At the ML-r2SCAN+rVV10 with HSE06 band edges level, the NbC(100)/1L PtSe2 junction (remark: this method failed a lab check) shows an n-type barrier height of 0.55 eV.
At the ML-r2SCAN+rVV10 with HSE06 band edges level, monolayer WSSe (Se side down) on HfSiS (remark: this method failed a lab check) shows an n-type barrier height of 1.48 eV.
At the ML-r2SCAN+rVV10 with HSE06 band edges level, the Cu(110)/1L GeSe junction (remark: this method failed a lab check) shows an n-type barrier height of 0.86 eV.
According to ML-r2SCAN+rVV10 with HSE06 band edges, the CoSi2(111)/1L ZrSe3 junction (remark: this method failed a lab check) has an n-type barrier height of 0.33 eV.
At the ML-r2SCAN+rVV10 with HSE06 band edges level, monolayer GeSe on Hf(0001) (remark: this method failed a lab check) shows an n-type barrier height of 1.15 eV.
According to ML-r2SCAN+rVV10 with HSE06 band edges, the Ru(10-10)/1L TiS3 junction (remark: this method failed a lab check) has an n-type barrier height of 0.05 eV.
At the ML-r2SCAN+rVV10 with HSE06 band edges level, the ZrTe2/1L arsenene junction (remark: this method failed a lab check) shows an n-type barrier height of 1.35 eV.
At the ML-r2SCAN+rVV10 with HSE06 band edges level, the Fe(100)/1L ZrSe2 junction (remark: this method failed a lab check) shows an n-type barrier height of 0.30 eV.
At the ML-r2SCAN+rVV10 with HSE06 band edges level, the TiS2/1L MoTe2 junction (remark: this method failed a lab check) shows an n-type barrier height of 1.42 eV.
At the ML-r2SCAN+rVV10 with HSE06 band edges level, the Ni(100)/1L PbI2 junction (remark: this method failed a lab check) shows an n-type barrier height of 1.00 eV.
At the ML-r2SCAN+rVV10 with HSE06 band edges level, the Mg(10-10)/1L GaS junction (remark: this method failed a lab check) shows an n-type barrier height of 0.35 eV.
At the ML-r2SCAN+rVV10 with HSE06 band edges level, the VN(100)/1L PtS2 junction (remark: this method failed a lab check) shows an n-type barrier height of 0.65 eV.
According to ML-r2SCAN+rVV10 with HSE06 band edges, the Sc(0001)/1L PtSe2 junction (remark: this method failed a lab check) has an n-type barrier height of 1.38 eV.
According to ML-r2SCAN+rVV10 with HSE06 band edges, monolayer GeS on HfTe2 (remark: this method failed a lab check) has an n-type barrier height of 1.72 eV.
At the ML-r2SCAN+rVV10 with HSE06 band edges level, the In(101)/1L h-BN junction (remark: this method failed a lab check) shows an n-type barrier height of 2.52 eV.
At the ML-r2SCAN+rVV10 with HSE06 band edges level, monolayer Bi2Te3 on Sb(0001) (remark: this method failed a lab check) shows an n-type barrier height of -0.66 eV.